Approximate values: calculated results with some random noise added.

Property: substitutional impurity energy on the phosphorus site in the second atomic plane of InP, referenced to the principal interface site; system: Te in place of As or P at the interface of In0.5Al0.5As on InP(001) (1.43×10¹⁴ per cm²); approximate r²SCAN value: 0.0 eV.
At the approximate r²SCAN level, the energy at the substitutional site in the sixth Si atomic layer relative to the main interface site for the Ge/Si(001) heterostructure with an interfacial Ge or Si atom replaced by B (1.69×10¹⁴ per cm²) is 0.31 eV.
Applied to the Ge/Si(111) heterostructure with an interfacial Ge or Si atom replaced by C (1.95×10¹⁴ per cm²), approximate HSE gives the energy change on moving the impurity from the main interface site to a substitutional site in the germanium interior as 0.22 eV.
If you need the ΔE (main interface site → interstitial site in bulk Si0.25Ge0.75) for O as an interstitial at the interface of Ge on Si0.25Ge0.75(001) (1.59×10¹⁴ per cm²) (remark: the alloy is an ordered stand-in), approximate r²SCAN gives about -0.05 eV.
The site energy when replacing germanium in the interior of Si0.25Ge0.75, with the main interface site taken as zero that approximate HSE assigns to P_Ge or P_Si at the Ge/Si0.25Ge0.75(001) heterointerface (1.59×10¹⁴ per cm²) (remark: the alloy is an ordered stand-in) is about 0.06 eV.
Approximate r²SCAN | Pb substituting for Ge or Si at the interface between Si0.5Ge0.5 and the Ge(001) substrate (1.55×10¹⁴ per cm²) (remark: the alloy is an ordered stand-in) | relative energy E_rel on a lattice site in the 1st atomic plane of Ge (main interface site taken as zero) | about 0.0 eV
Approximate r²SCAN puts the energy of the As-site substitutional defect in the first atomic layer on the Al0.25Ga0.75As side, relative to the primary interface site for Te replacing As at the interface between Al0.25Ga0.75As and the GaAs(001) substrate (1.56×10¹⁴ per cm²) at about 0.05 eV.
For an interstitial copper impurity at the film-substrate interface of Si0.5Ge0.5 on Ge(001) (1.55×10¹⁴ per cm²) (remark: another sort of site lies lower; the alloy is an ordered stand-in), the energy change on moving the impurity from the main interface site to a substitutional site in the germanium interior at the approximate r²SCAN level of theory is -0.14 eV.
If you need the relative energy E_rel on a lattice site in the 1st atomic plane of Ge (main interface site taken as zero) for B in place of Ge at the interface of GaAs on Ge(110) (1.46×10¹⁴ per cm²), approximate r²SCAN gives about 0.03 eV.
Approximate HSE puts the site energy when replacing phosphorus in the interior of InP, with the main interface site taken as zero for substitutional Bi on the As or P site at the In0.5Ga0.5As/InP(001) heterointerface (1.43×10¹⁴ per cm²) at 0.08 eV.
